Estimated by a model fitted to DFT

According to ML-HSE06, La occupying one Zr site with one Li atom in place of a host Hf atom as its nearest neighbour in Hf0.5Zr0.5O2 in hafnia's polar orthorhombic form, with Hf and Zr in alternate (001) planes has an energy gain upon La_Zr(0) + Li_Hf(+1) → La_Zr–Li_Hf(+1) of 1.43 eV.
At the ML-estimated HSE06 level, a nearest-neighbor pair of interstitial N and a F_i interstitial in monoclinic HfO2 shows a fixed-charge binding energy for F_i(0) + N_i(+2) → F_i–N_i(+2) of 1.42 eV.
According to ML-predicted HSE06, a nearest-neighbor pair of Mg replacing a La atom and a Ge_La substitution in rhombohedral LaAlO3 has a binding energy in the neutral charge state of 3.86 eV.
At the estimated HSE06 level, Mn at a site normally held by Al directly beside S substituting for N in wurtzite AlN shows a pair binding energy for a Fermi level at mid-gap of 1.03 eV.